The room-temperature ML-estimated static permittivity of Mg0.73SiNi1.27O4 is 8.6.
"AgB₂.₇Bi₀.₃O₅","ML-estimated static dielectric constant","7.2"